formula; space group; case; theory; change in net magnetic moment per vacancy [μB]
Cu3NaO4; Pm-3n; neutral Vac_{O} defect; ML-DFT (r2SCAN); -0.03
LaAsO4; P21/c; neutral Vac_{O} defect; ML-DFT (r2SCAN); 0.00